Values estimated by a neural network for real and hypothetical materials (not simulated directly)

- β-Al0.75Ga1.25O3/β-LuSc0.25Bi0.75O3 on β-Ga2O3(001): an ML model of a dielectric-dependent hybrid+SOC (remark: this method failed a lab check) valence band discontinuity ΔEv (positive if higher in β-Al0.75Ga1.25O3) -1.29 eV
- β-(AlxGa1−x)2O3 (x = 0.75)–β-AlxIn1−xGaO3 (x = 0.75) heterointerface on β-AlGaO3(−201): an ML model of a dielectric-dependent hybrid+SOC (remark: this method failed a lab check) valence band discontinuity ΔEv (positive if higher in β-Al1.5Ga0.5O3) -0.52 eV
- PbTiO3/PbZr0.25Ti0.75O3 on LaAlO3(001): an ML model of a dielectric-dependent hybrid+SOC (remark: this method failed a lab check) valence band discontinuity ΔEv (positive if higher in PbTiO3) 0.07 eV
- AgNbO3–PbTiO3 heterointerface on KTaO3(001): an ML model of a dielectric-dependent hybrid+SOC (remark: this method failed a lab check) valence band discontinuity ΔEv (positive if higher in AgNbO3) -0.30 eV